Estimated by a model fitted to DFT

Compound & Symmetry & System & Functional & Pair binding energy (Be_Al′ + H_i′ ⇌ (Be_Al-H_i)′′, > 0 is attractive) [eV] \\
\hline
alpha-Al2O3 & R-3c & Be on Al's site next to interstitial H & ML-estimated HSE06 & -0.3 \\